Within ML-r2SCAN+rVV10 with HSE06 band edges, Br on Te's site in Cd3BeTe4 in I-42m (in the growth that favours it most) (remark: further charges may be stable) is found to have a formation energy with Fermi level at valence band top (charge -1) of 3.22 eV.

A F substitutional on Se in orthorhombic Ta2Pd3Se8 in #55 (under the most favorable growth conditions for the defect) was studied in ML-r2SCAN with HSE06 band edges (remark: further charges may be stable), where its formation energy with Fermi level at valence band top (charge -1) equals 2.73 eV.

A F substitutional on S in tetragonal MgCdS2 in #115 (under the most favorable growth conditions for the defect) was studied in ML-r2SCAN+rVV10 with HSE06 band edges (remark: further charges may be stable), where its formation energy with Fermi level at valence band top (charge -1) equals 4.48 eV.

Ag on Cd's site in Ag2CdGeSe4 in Pmn21 (in the growth that favours it most) was studied in ML-r2SCAN with HSE06 band edges (remark: further charges may be stable), where its formation energy with Fermi level at valence band top (charge -1) equals 0.69 eV.

Within ML-r2SCAN with HSE06 band edges, a Hg substitutional on S in trigonal SrMg2S3 in #164 (under the most favorable growth conditions for the defect) (remark: further charges may be stable) is found to have a formation energy with Fermi level at valence band top (charge -1) of 5.79 eV.

A K vacancy in monoclinic K2LiGaAs2 in #12 (under the most favorable growth conditions for the defect) was studied in ML-r2SCAN+rVV10 with HSE06 band edges (remark: further charges may be stable), where its formation energy with Fermi level at valence band top (charge -1) equals 1.03 eV.

Within ML-r2SCAN with HSE06 band edges, Ga on Mg's site in MgCd7O8 in P3m1 (in the growth that favours it most) (remark: further charges may be stable) is found to have a formation energy with Fermi level at valence band top (charge -1) of 3.17 eV.

Within ML-r2SCAN+rVV10 with HSE06 band edges, interstitial H in MgHgTe2 in P-4m2 (in the growth that favours it most) (remark: further charges may be stable) is found to have a formation energy with Fermi level at valence band top (charge -1) of 3.05 eV.

A Cr substitutional on Hf in tetragonal HfO2 (hafnia) in #137 (under the most favorable growth conditions for the defect) was studied in ML-r2SCAN with HSE06 band edges (remark: further charges may be stable), where its formation energy with Fermi level at valence band top (charge -1) equals 3.94 eV.

A Sb vacancy in trigonal SbSeAs in #156 (under the most favorable growth conditions for the defect) was studied in ML-r2SCAN+rVV10 with HSE06 band edges (remark: further charges may be stable), where its formation energy with Fermi level at valence band top (charge -1) equals 1.03 eV.

Within ML-r2SCAN+rVV10 with HSE06 band edges, a S substitutional on As in monoclinic Ba3Si2As4 in #15 (under the most favorable growth conditions for the defect) (remark: further charges may be stable) is found to have a formation energy with Fermi level at valence band top (charge -1) of 2.96 eV.

A F substitutional on Te in cubic MgTe2 (magnesium ditelluride) in #205 (under the most favorable growth conditions for the defect) was studied in ML-r2SCAN+rVV10 with HSE06 band edges (remark: further charges may be stable), where its formation energy with Fermi level at valence band top (charge -1) equals 2.62 eV.

Within ML-r2SCAN with HSE06 band edges, a Cl substitutional on O in orthorhombic Li4GeO4 (lithium orthogermanate) in #63 (under the most favorable growth conditions for the defect) (remark: further charges may be stable) is found to have a formation energy with Fermi level at valence band top (charge -1) of 7.92 eV.

Within ML-r2SCAN+rVV10 with HSE06 band edges, a vanadium substitutional on Ce in orthorhombic NaCeCuTe3 in #63 (under the most favorable growth conditions for the defect) (remark: further charges may be stable) is found to have a formation energy with Fermi level at valence band top (charge -1) of 1.64 eV.

An O interstitial in monoclinic B2Si2O7 in #12 (under the most favorable growth conditions for the defect) was studied in ML-r2SCAN with HSE06 band edges (remark: further charges may be stable), where its formation energy with Fermi level at valence band top (charge -1) equals 6.77 eV.

Within ML-r2SCAN with HSE06 band edges, a Ge substitutional on P in monoclinic Ag2P3 in #12 (under the most favorable growth conditions for the defect) (remark: further charges may be stable) is found to have a formation energy with Fermi level at valence band top (charge -1) of 1.14 eV.

Within ML-r2SCAN with HSE06 band edges, a N substitutional on O in orthorhombic In2TiO5 (indium titanate) in #62 (under the most favorable growth conditions for the defect) (remark: further charges may be stable) is found to have a formation energy with Fermi level at valence band top (charge -1) of 4.73 eV.

Within ML-r2SCAN+rVV10 with HSE06 band edges, a P substitutional on Se in monoclinic BaSe2 (barium diselenide) in #15 (under the most favorable growth conditions for the defect) (remark: further charges may be stable) is found to have a formation energy with Fermi level at valence band top (charge -1) of 3.34 eV.

Br on O's site in Bi2(SeO3)3 in P21/c (in the growth that favours it most) was studied in ML-r2SCAN with HSE06 band edges (remark: further charges may be stable), where its formation energy with Fermi level at valence band top (charge -1) equals 4.66 eV.

A Ta substitutional on Sb in tetragonal ZnBeSbF in #129 (under the most favorable growth conditions for the defect) was studied in ML-r2SCAN with HSE06 band edges (remark: further charges may be stable), where its formation energy with Fermi level at valence band top (charge -1) equals 3.58 eV.

Within ML-r2SCAN+rVV10 with HSE06 band edges, C on Sb's site in In3GaSb4 in P-43m (in the growth that favours it most) (remark: further charges may be stable) is found to have a formation energy with Fermi level at valence band top (charge -1) of 2.92 eV.

Within ML-r2SCAN with HSE06 band edges, an As substitutional on Ge in orthorhombic barium digermanide (under the most favorable growth conditions for the defect) (remark: further charges may be stable) is found to have a formation energy with Fermi level at valence band top (charge -1) of 1.63 eV.

Within ML-r2SCAN+rVV10 with HSE06 band edges, Ba vacancy in BaMg2Sb2 in P-3m1 (in the growth that favours it most) (remark: further charges may be stable) is found to have a formation energy with Fermi level at valence band top (charge -1) of 2.17 eV.

A Br substitutional on Se in rhombohedral RhGeSe3 in #148 (under the most favorable growth conditions for the defect) was studied in ML-r2SCAN+rVV10 with HSE06 band edges (remark: further charges may be stable), where its formation energy with Fermi level at valence band top (charge -1) equals 2.66 eV.

Within ML-r2SCAN with HSE06 band edges, an Al substitutional on Ga in orthorhombic CaGa2O4 (calcium gallate) in #33 (under the most favorable growth conditions for the defect) (remark: further charges may be stable) is found to have a formation energy with Fermi level at valence band top (charge -1) of 5.86 eV.

Within ML-r2SCAN+rVV10 with HSE06 band edges, Sb on Se's site in RbAgSe4 in P212121 (in the growth that favours it most) (remark: further charges may be stable) is found to have a formation energy with Fermi level at valence band top (charge -1) of 2.32 eV.

Within ML-r2SCAN+rVV10 with HSE06 band edges, the H interstitial in monoclinic Ca3Mg2BeZn6Se12 in #14 (under the most favorable growth conditions for the defect) (remark: further charges may be stable) is found to have a formation energy with Fermi level at valence band top (charge -1) of 3.15 eV.

Within ML-r2SCAN with HSE06 band edges, a La-on-Sc antisite in rhombohedral La3ScO6 in #148 (under the most favorable growth conditions for the defect) (remark: further charges may be stable) is found to have a formation energy with Fermi level at valence band top (charge -1) of 5.57 eV.

Within ML-r2SCAN with HSE06 band edges, Al on Sn's site in Sn3TiO8 in P-1 (in the growth that favours it most) (remark: further charges may be stable) is found to have a formation energy with Fermi level at valence band top (charge -1) of 2.79 eV.

Within ML-r2SCAN+rVV10 with HSE06 band edges, Li on Cd's site in CdZn4S5 in Imm2 (in the growth that favours it most) (remark: further charges may be stable) is found to have a formation energy with Fermi level at valence band top (charge -1) of 1.31 eV.

Within ML-r2SCAN+rVV10 with HSE06 band edges, an In-on-Cd antisite in triclinic CdIn2Sb2Se2S5 in #2 (under the most favorable growth conditions for the defect) (remark: further charges may be stable) is found to have a formation energy with Fermi level at valence band top (charge -1) of 2.11 eV.

A vanadium substitutional on Zn in cubic Cd3ZnS4 in #215 (under the most favorable growth conditions for the defect) was studied in ML-r2SCAN+rVV10 with HSE06 band edges (remark: further charges may be stable), where its formation energy with Fermi level at valence band top (charge -1) equals 4.46 eV.